I4/mmm XeF2(101) on P42/mnm MgSb2O6(101) by ML-r²SCAN+rVV10 with HSE06 band edges -> band offset VBM(XeF<sub>2</sub>) − VBM(MgSb<sub>2</sub>O<sub>6</sub>) -0.11 eV
BaS(100)/CdP<sub>2</sub>(010) interface, lattice match 2 by ML-r²SCAN+rVV10 with HSE06 band edges -> band offset VBM(BaS) − VBM(CdP<sub>2</sub>) -1.33 eV
Mg<sub>3</sub>Nb<sub>6</sub>O<sub>11</sub>(11-20)/ZnRh<sub>2</sub>O<sub>4</sub>(110) interface by ML-r²SCAN+rVV10 with HSE06 band edges -> band offset VBM(Mg<sub>3</sub>Nb<sub>6</sub>O<sub>11</sub>) − VBM(ZnRh<sub>2</sub>O<sub>4</sub>) 1.06 eV
MgO(100)/IrF<sub>3</sub>(10-14) interface by ML-r²SCAN+rVV10 with HSE06 band edges -> band offset VBM(MgO) − VBM(IrF<sub>3</sub>) -0.99 eV
P212121 Ag2GeO3(001) on R-3c LaAlO3(11-20) by ML-r²SCAN+rVV10 with HSE06 band edges -> band offset VBM(Ag<sub>2</sub>GeO<sub>3</sub>) − VBM(LaAlO<sub>3</sub>) 0.65 eV
Pnma SrHfO3(001) on Cmce P(010) by ML-r²SCAN+rVV10 with HSE06 band edges -> band offset VBM(SrHfO<sub>3</sub>) − VBM(P) -3.02 eV
InP(100)/SrO(100) interface by ML-r²SCAN+rVV10 with HSE06 band edges -> band offset VBM(InP) − VBM(SrO) 1.97 eV
Ca<sub>2</sub>Ge(011)/SrCaSi(100) interface by ML-r²SCAN+rVV10 with HSE06 band edges -> band offset VBM(Ca<sub>2</sub>Ge) − VBM(SrCaSi) 0.54 eV
AgAlS<sub>2</sub>(103)/GeF<sub>2</sub>(100) interface by ML-r²SCAN+rVV10 with HSE06 band edges -> band offset VBM(AgAlS<sub>2</sub>) − VBM(GeF<sub>2</sub>) 0.77 eV
Pa-3 RuS2(100) on Pnnm InS(100), fit 3 by ML-r²SCAN+rVV10 with HSE06 band edges -> band offset VBM(RuS<sub>2</sub>) − VBM(InS) 0.44 eV
GeSb<sub>2</sub>Te<sub>4</sub>(0001)/RbGeI<sub>3</sub>(110) interface by ML-r²SCAN+rVV10 with HSE06 band edges -> band offset VBM(GeSb<sub>2</sub>Te<sub>4</sub>) − VBM(RbGeI<sub>3</sub>) 0.13 eV
PrSF(001)/Ge(110) interface, lattice match 2 by ML-r²SCAN+rVV10 with HSE06 band edges (remark: 4f levels left out) -> band offset VBM(PrSF) − VBM(Ge) -2.48 eV
Fm-3m SnTe(111) on R-3m NaInSe2(10-11), fit 2 by ML-r²SCAN+rVV10 with HSE06 band edges -> band offset VBM(SnTe) − VBM(NaInSe<sub>2</sub>) 1.88 eV
Cm AlGa3N4(010) [wurtzite (11-20)] on Immm K2PtS2(001), fit 3 by ML-r²SCAN+rVV10 with HSE06 band edges -> band offset VBM(AlGa<sub>3</sub>N<sub>4</sub>) − VBM(K<sub>2</sub>PtS<sub>2</sub>) -1.53 eV
BAsO<sub>4</sub>(100)/CuGaSe<sub>2</sub>(101) interface by ML-r²SCAN+rVV10 with HSE06 band edges -> band offset VBM(BAsO<sub>4</sub>) − VBM(CuGaSe<sub>2</sub>) -5.48 eV
CsH(110)/Ge(100) interface by ML-r²SCAN+rVV10 with HSE06 band edges -> band offset VBM(CsH) − VBM(Ge) -2.18 eV